According to ML-r2SCAN, Au and Ni on each other's sites in AuNi (Pnma) (charge: 0) has an energy to exchange two nearby atoms of 0.18 eV.
At the ML-r2SCAN level, a PtSi/BP(001) Schottky junction shows an interface energy of 0.87 J/m².